Estimated by a model fitted to DFT

| Formula | Method | Work of separation [J/m2] |
|---|---|---|
| WC(11-20) covered by Ni$_2$Si(001) | surrogate r²SCAN+rVV10 | 4.96 |